Values estimated by a neural network (not calculations).

Q: What does ML-DFT-HSE06 give for CuGa2Ge2O8 (P1)?
A: The estimated Eg is 3.84 eV.

Task: estimate the ML-r2SCAN+rVV10 result for glassy zirconium tungsten phosphorus oxide (W/(Zr+W+P) = 0.24, P/(Zr+W+P) = 0.2) (remark: a learned potential made the glass).
Answer: mass density (ρ) 4.94 g cm⁻³

Task: estimate the ML-DFT-r2SCAN result for a single indium impurity atom in rhodium (Fm-3m).
Answer: dissolution energy from the elemental solute -0.41 eV

Task: estimate the ML-DFT-r2SCAN result for the O impurity in Al at T = 450 K.
Answer: ΔG_seg (bulk → GB) -0.35 eV

Q: What does ML-r2SCAN+rVV10 with HSE06 band edges give for MAX-phase Ti2AlN (0001) on top of rhombohedral Al4C3 (0001) (remark: this method failed a lab check)?
A: The electron barrier height is 0.40 eV.

Q: What does ML-r2SCAN+U+rVV10 give for zinc indium nickel oxide (ZnIn6Ni7O17) (Pc)?
A: The shear modulus is 74 GPa.

Task: estimate the ML-r2SCAN+rVV10 result for Mg(NO3)2·2H2O (P21/c) (remark: without LO-TO splitting).
Answer: highest-frequency Γ mode without LO–TO splitting 3718 cm^-1

Q: What does ML-DFT-PBEsol give for a (210)-oriented surface of ZrTiCuGa intermetallic (P4/mbm)?
A: The E_surf is 1.99 J/m^2.

Q: What does ML-r2SCAN+rVV10 with HSE06 band edges give for fcc Pd (100) on top of tetragonal BaTiO3 (110), fit 2 (remark: this method failed a lab check)?
A: The electron barrier height is 0.38 eV.

Q: What does ML-r2SCAN+rVV10 give for indium zirconium telluride (In2Zr5Te8) (C2/m)?
A: The heat of formation is -0.89 eV/atom.

Q: What does ML-DFT-r2SCAN give for a single tellurium impurity atom in face-centered cubic silver?
A: The dissolution energy from the elemental solute is 0.27 eV.

Q: What does ML-DFT-HSE06 give for Mg2GaSbO6 (R3)?
A: The heat of formation is -2.14 eV/atom.

Task: estimate the ML-r2SCAN+rVV10 with HSE06 band edges result for tetragonal LaOCl (001) on tetragonal AlGaAs2 (100) [zincblende (110)], fit 2.
Answer: valence band offset ΔEv (positive if lower in AlGaAs2) -2.98 eV

Task: estimate the ML-r2SCAN+rVV10 result for a neutral vacant polonium site (Va_Po) in Sc2Po3 (Fddd) (polonium-rich environment).
Answer: ΔEf 2.94 eV

Task: estimate the ML-r2SCAN+rVV10 result for a bilayer of ZrTe2 (remark: this method failed a lab check).
Answer: work of adhesion (Wad) 0.323 J/m^2

Task: estimate the ML-DFT-r2SCAN result for CaCu2Se2 (P-3m1).
Answer: shear modulus 30.6 GPa

Q: What does ML-DFT-r2SCAN give for a film of Ru on GaN (000-1)?
A: The interface energy E_int is 2.30 J/m^2.

Task: estimate the ML-r2SCAN with hybrid band edges result for a-Y2O3 deposited on Si (remark: a learned potential made the glass; this method failed a lab check).
Answer: conduction band offset ΔEc (positive if lower in Si) 1.57 eV

Q: What does ML-r2SCAN+U give for Ca2TaVO6 (P21/c)?
A: The compression modulus is 180 GPa.

Q: What does ML-DFT-r2SCAN give for Nb2ZnPdRh5 intermetallic (P4mm)?
A: The electrical resistivity at 300 K is 28.2 μΩ cm.

Q: What does an ML model of a dielectric-dependent hybrid + SOC give for KNbO3/BiInO3 on Ba0.5Ca0.5TiO3(001) (remark: this method failed a lab check)?
A: The valence band offset ΔEv (positive if lower in BiInO3) is -0.85 eV.

Task: estimate the ML-DFT-r2SCAN result for the largely disordered CaZr/a-HfSiO4 interface, with 2 O/nm² at the interface (remark: a learned potential made the glass; this method failed a lab check).
Answer: effective work function 3.69 eV

Q: What does ML-DFT-r2SCAN give for La2MnC4 (Ibam)?
A: The average linear thermal expansion coefficient at 300 K is 8.1 ×10⁻⁶ K⁻¹.

Task: estimate the ML-HSE06 + SOC result for the junction between AlxGa1−xN (x = 0.1875) and In0.125Al0.4375Ga0.4375N on AlN(10−10) (remark: this method failed a lab check).
Answer: valence band offset ΔEv (positive if lower in In0.125Al0.4375Ga0.4375N) -0.03 eV